These calculated values have been blurred a little, so none is exact

HfZrO4 [Pc], Y-on-Hf substitution adjacent to substitutional Sc on the Hf site, an ordered alloy by approximate HSE06 → pair binding energy (Sc_Hf(0) + Y_Hf(0) → Sc_Hf–Y_Hf(0)) 0.77 eV
wurtzite GaN, C_Ga-F_N complex by approximate HSE06 → energy of the +3/+2 transition above the valence band top 1.81 eV